Estimated by a model fitted to DFT

Within surrogate r2SCAN+rVV10, P2/c InTaO4(010) on P-1 CaGe2O5(010) is found to have an interface separation energy of 1.1 J m-2.